Surrogate-model predictions

We ran estimated r2SCAN+rVV10 on Pm-3m Ni3Ge(110) on P213 FeSi(110) (remark: this method failed a lab check: work of separation) and found that its work of separation W_sep is 4.59 J/m^2. We ran estimated r2SCAN+rVV10 on CdSnP2(100) (I-42d) deposited on AlInP2(100) (P-4m2) [zincblende (110)] and found that its work of separation W_sep is 1.11 J/m^2.